Estimates for ideal, clean interfaces

{"compound": "tetragonal Fe₂B(001) grown on hexagonal Sr(0001)", "method": "ML-estimated r²SCAN+rVV10", "work of separation per unit area [J m⁻²]": 2.35}
{"compound": "R3m NiS(02-21) on Pm-3m TaIr3(100)", "method": "ML-estimated r²SCAN+rVV10", "work of separation per unit area [J m⁻²]": 3.47}
{"compound": "rhombohedral HgIn(11-20) grown on orthorhombic CrB(010)", "method": "ML-estimated r²SCAN+rVV10", "work of separation per unit area [J m⁻²]": 2.64}
{"compound": "hexagonal WC(11-20) grown on hexagonal Al₅C₃N(0001)", "method": "ML-estimated r²SCAN+rVV10", "remark": "this method failed a lab check: work of separation", "work of separation per unit area [J m⁻²]": 2.6}
{"compound": "tetragonal Ti₂N(110) grown on β-ThCl₄(100)", "method": "ML-estimated r²SCAN+rVV10", "remark": "this method failed a lab check: work of separation", "work of separation per unit area [J m⁻²]": 0.81}
{"compound": "cubic ScPd₃(100) grown on bcc K(100)", "method": "ML-estimated r²SCAN+rVV10", "work of separation per unit area [J m⁻²]": 1.36}
{"compound": "tetragonal CuAl₂(101) grown on bcc Mo(111)", "method": "ML-estimated r²SCAN+rVV10", "work of separation per unit area [J m⁻²]": 4.1}
{"compound": "tetragonal Cr₅B₃(112) grown on L10 NbIr(101)", "method": "ML-estimated r²SCAN+rVV10", "work of separation per unit area [J m⁻²]": 5.12}
{"compound": "I41/amd WB(001) on I4/mmm SrGa4(103)", "method": "ML-estimated r²SCAN+rVV10", "work of separation per unit area [J m⁻²]": 2.16}
{"compound": "tetragonal Ta₂B(001) grown on orthorhombic perovskite SrRuO₃(010)", "method": "ML-estimated r²SCAN+rVV10", "work of separation per unit area [J m⁻²]": 6.21}
{"compound": "Fm-3m ZrC(100) on I4/mcm W5Si3(100)", "method": "ML-estimated r²SCAN+rVV10", "work of separation per unit area [J m⁻²]": 3.28}
{"compound": "cubic ScS(100) grown on tetragonal MoO₂(100)", "method": "ML-estimated r²SCAN+rVV10", "work of separation per unit area [J m⁻²]": 1.88}
{"compound": "hexagonal MgB₂(10-10) grown on rhombohedral CrGeTe₃(0001)", "method": "ML-estimated r²SCAN+rVV10", "remark": "this method failed a lab check: work of separation", "work of separation per unit area [J m⁻²]": 1.27}
{"compound": "cubic NaCl(110) grown on rhombohedral Bi₂GeTe₄(0001)", "method": "ML-estimated r²SCAN+rVV10", "work of separation per unit area [J m⁻²]": 0.24}
{"compound": "cubic NbO(100) grown on fcc Ac(100)", "method": "ML-estimated r²SCAN+rVV10", "work of separation per unit area [J m⁻²]": 2.35}
{"compound": "L12 ThRh₃(100) grown on TiSi₂(010) [Fddd]", "method": "ML-estimated r²SCAN+rVV10", "work of separation per unit area [J m⁻²]": 5.08}